At the ML-r²SCAN+rVV10 level, R-3c IrF3(10-14) on P42/mnm TiO2(100) (remark: this method failed a lab check) shows a separation work of 2.1 J/m^2.
According to ML-r²SCAN+rVV10, Fm-3m KCl(110) on P3121 AlAsO4(01-12) (remark: this method failed a lab check) has a separation work of 0.7 J/m^2.
At the ML-r²SCAN+rVV10 level, the cubic ScS(100)/rhombohedral CaCO3(0001) interface (remark: this method failed a lab check) shows a separation work of 0.6 J/m^2.
According to ML-r²SCAN+rVV10, the cubic CoO(100)/cubic KHgF3(100) interface, lattice match 2 (remark: this method failed a lab check) has a separation work of 1.5 J/m^2.